Crystal & Symmetry & System & Theory & VBM depth below vacuum [eV] \\
\hline
(100)-oriented tetragonal ScSi$_{2}$TaO$_{8}$ surface & I$\bar{4}$m2 & from the bulk band edges & ML-r²SCAN & 8.19 \\
(1$\bar{2}$2)-oriented triclinic Ru$_{3}$Fe$_{4}$V$_{6}$O$_{24}$ surface & P$\bar{1}$ & from the bulk band edges & ML-HSE & 6.31 \\
ZnGa4As4S & R3m & (11-20) surface, from the bulk band edges & ML-r²SCAN & 5.08 \\
(100)-oriented monoclinic LiNiTiO$_{4}$ surface & C2/c & from the bulk band edges & ML-r2SCAN+U & 6.39 \\
(112)-oriented tetragonal YCoO$_{4}$ surface & I4$_{1}$/a & from the bulk band edges & ML-HSE & 7.60 \\
(100)-oriented orthorhombic Ga$_{3}$PSe$_{3}$ surface & Cmc2$_{1}$ & from the bulk band edges & ML-r2SCAN+rVV10 & 5.61 \\
($\bar{1}$11)-oriented triclinic C$_{7}$H$_{9}$Br$_{4}$Hg$_{2}$NO surface & P$\bar{1}$ & from the bulk band edges & ML-r2SCAN+rVV10 & 6.83 \\
(010)-oriented monoclinic C$_{13}$H$_{14}$Cl$_{2}$Br$_{2}$Sn surface & P2$_{1}$/m & from the bulk band edges & ML-HSE & 6.52 \\
(110)-oriented orthorhombic ZnGaPS surface & Pbcn & from the bulk band edges & ML-HSE & 5.99 \\
(010)-oriented monoclinic InPS surface & P2$_{1}$/c & from the bulk band edges & ML-r2SCAN+rVV10 & 5.21 \\
(010)-oriented triclinic Y$_{3}$NbO$_{7}$ surface & P$\bar{1}$ & from the bulk band edges & ML-r²SCAN & 6.05 \\
CsZnPdF5 & Imma & (110) surface, from the bulk band edges & ML-HSE & 6.30 \\